1. beta-NaFeO2-type CdGeN₂, Zr_Ge defect: ML-r2SCAN with HSE06 band edges (remark: further charges may be stable) (0/1+) level relative to the valence band maximum 0.12 eV
2. MgCdGe₂P₄ (space group I4̄, #82), Ge_Mg defect: ML-r2SCAN with HSE06 band edges (remark: further charges may be stable) (0/1+) level relative to the valence band maximum 1.24 eV
3. ZnSe (space group R3m), Se on Zn's site: ML-DD-RSH-CAM (remark: further charges may be stable) (0/1+) level relative to the valence band maximum 0.88 eV
4. Si2ON2 (space group Cmc21), C on O's site: ML-r2SCAN with HSE06 band edges (remark: further charges may be stable) (0/1+) level relative to the valence band maximum 0.65 eV
5. LiHoP4O12 (space group C2/c), interstitial H: ML-r2SCAN with HSE06 band edges (remark: further charges may be stable; 4f levels left out) (0/1+) level relative to the valence band maximum 4.67 eV
6. C₁₂H₁₇NO₄ (space group P1̄, #2), F_O defect: ML-r2SCAN with HSE06 band edges (remark: further charges may be stable) (0/1+) level relative to the valence band maximum 2.10 eV
7. Ga₄SbAs₃ (space group P4̄3m, #215), Sb_Ga defect: ML-DD-RSH-CAM (remark: further charges may be stable) (0/1+) level relative to the valence band maximum 0.81 eV
8. GaCrTe3 (space group P21/m), Fe on Ga's site: ML-DFT-HSE06 (remark: further charges may be stable) (0/1+) level relative to the valence band maximum 0.01 eV
9. CaZn(CO3)2 (space group R-3), Cl on O's site: ML-r2SCAN with HSE06 band edges (remark: further charges may be stable) (0/1+) level relative to the valence band maximum 4.03 eV
10. Mg₃ZnO₄ (space group P4/mmm, #123), Al_Zn defect: ML-DFT-HSE06 (remark: further charges may be stable) (0/1+) level relative to the valence band maximum 4.55 eV
11. RbCdCl3 (space group Pnma), Mg on Rb's site: ML-r2SCAN+rVV10 with HSE06 band edges (remark: further charges may be stable) (0/1+) level relative to the valence band maximum 3.97 eV
12. AgAlO2 (space group Pna21), Cl on O's site: ML-r2SCAN with HSE06 band edges (remark: further charges may be stable) (0/1+) level relative to the valence band maximum 2.36 eV
13. Sc₂Ag₂O₂TeSe (space group P4mm, #99), Va_Se defect: ML-DD-RSH-CAM (remark: further charges may be stable) (0/1+) level relative to the valence band maximum 0.45 eV
14. BaSe₃ (space group P4̄2₁m, #113), F_Se defect: ML-DFT-HSE06 (remark: further charges may be stable) (0/1+) level relative to the valence band maximum 0.43 eV
15. Cu₂MgGeTe₄ (space group I4̄2m, #121), Ge_Mg defect: ML-r2SCAN+rVV10 with HSE06 band edges (remark: further charges may be stable) (0/1+) level relative to the valence band maximum 0.32 eV
16. GeAsSe (space group C2/m, #12), I_Se defect: ML-DD-RSH-CAM (remark: further charges may be stable) (0/1+) level relative to the valence band maximum 0.87 eV
17. BaTa₂O₆ (space group Pbam, #55), Hᵢ defect: ML-DD-RSH-CAM (remark: further charges may be stable) (0/1+) level relative to the valence band maximum 5.04 eV
18. LiSbF6 (space group R-3), S on F's site: ML-DFT-HSE06 (remark: further charges may be stable) (0/1+) level relative to the valence band maximum 3.70 eV
19. LiBeN (space group P2₁/c, #14), Fe_Li defect: ML-r2SCAN with HSE06 band edges (remark: further charges may be stable) (0/1+) level relative to the valence band maximum 2.65 eV
20. CuHg₂InS₄ (space group Pmn2₁, #31), F_S defect: ML-DFT-HSE06 (remark: further charges may be stable) (0/1+) level relative to the valence band maximum 0.72 eV
21. NbS3 (space group P-1), I on S's site: ML-DD-RSH-CAM (remark: further charges may be stable) (0/1+) level relative to the valence band maximum 0.53 eV
22. RbNa2Sm3Te6 (space group Cm), Na on Te's site: ML-DD-RSH-CAM (remark: further charges may be stable; 4f levels left out) (0/1+) level relative to the valence band maximum 1.97 eV
23. InGaO₃ (space group R3̄, #148), Sn_In defect: ML-DD-RSH-CAM (remark: further charges may be stable) (0/1+) level relative to the valence band maximum 4.54 eV
24. Ca₃Sc₄O₉ (space group R3, #146), O_Sc defect: ML-DD-RSH-CAM (remark: further charges may be stable) (0/1+) level relative to the valence band maximum 2.14 eV
25. TbTaO4 (space group C2/c), interstitial O: ML-r2SCAN with HSE06 band edges (remark: further charges may be stable; 4f levels left out) (0/1+) level relative to the valence band maximum 0.86 eV
26. SnGa₄O₇ (space group Pmn2₁, #31), Oᵢ defect: ML-DFT-HSE06 (remark: further charges may be stable) (0/1+) level relative to the valence band maximum 0.89 eV
27. Y₂Ag₂O₂TeSe (space group P4mm, #99), Va_Se defect: ML-DFT-HSE06 (remark: further charges may be stable) (0/1+) level relative to the valence band maximum 0.32 eV
28. BaZn2As2 (space group Pnma), Dy on Zn's site: ML-r2SCAN with HSE06 band edges (remark: further charges may be stable; 4f levels left out) (0/1+) level relative to the valence band maximum 0.79 eV
29. Hf₃ZrO₈ (space group P1̄, #2), Sb_O defect: ML-r2SCAN with HSE06 band edges (remark: further charges may be stable) (0/1+) level relative to the valence band maximum 3.22 eV
30. BeS (space group F4̄3m, #216), F_S defect: ML-DFT-HSE06 (remark: further charges may be stable) (0/1+) level relative to the valence band maximum 3.55 eV
31. KTbS₂ (space group R3̄m, #166), Cl_S defect: ML-DFT-HSE06 (remark: further charges may be stable; 4f levels left out) (0/1+) level relative to the valence band maximum 3.15 eV
32. K₅SnAs₃ (space group P2₁/c, #14), O_As defect: ML-r2SCAN with HSE06 band edges (remark: further charges may be stable) (0/1+) level relative to the valence band maximum 0.95 eV